Estimated by a model fitted to DFT

tetragonal SrTiO3 [I4/mcm], Cd on Sr's site next to a vacancy of Ti by estimated HSE06 → binding energy (positive if they attract) (between neutral defects) 0.14 eV
4H-SiC, first-neighbour pair formed by substitutional Sn on the Si site and a single Si vacancy by surrogate HSE06 → pair binding energy for a Fermi level at the valence band's top 0.19 eV
baddeleyite-type HfO2, Fe on Hf's site next to La on Hf's site by surrogate HSE06 → binding energy (positive if they attract) (Fe_Hf(+1) + La_Hf(+1) → Fe_Hf–La_Hf(+2)) 0.49 eV
wurtzite AlN, Si on Al's site next to interstitial C by surrogate HSE06 → pair binding energy at total charge +3 -0.96 eV